A fitted model's guesses for possibly hypothetical materials (not first-principles results)

Crystal, Symmetry, Case, Theory, Result
MnGeO4, Cmmm, -, ML-r2SCAN+U and HSE06, strongest infrared line 508 cm-1
"In0.75Al0.25As0.3125P0.125Sb0.5625/Ga0.5In0.5P heterojunction, (001) orientation, at the in-plane lattice constant of InAs0.75P0.25", -, -, ML-HSE06 + SOC, predicted first layer's gap 0.61 eV
TiCu4Al8, I4/mmm, -, ML-r²SCAN, reflectance (650 nm) 62.3 %
MnTaO4, P21/c, -, ML-r2SCAN+U, widest phonon gap 19 cm-1
CaMn2Si4O12, P-1, -, ML-r2SCAN+U, Debye temperature of the mean phonon frequency 938 K
AgFe(SO3)2, R-3, -, ML-r2SCAN+U+rVV10, lead of parallel spins over the best other order -11 meV per magnetic atom
FeSc3O6, Pna21, at a temperature of 300 K, ML-r²SCAN, four phonon percent of heat carrying phonons scattering 5.70
Ca3SrO4, Pm-3m, -, ML-r2SCAN shifted to the HSE06 gap, onset of direct absorption at 10 per μm 5.71 eV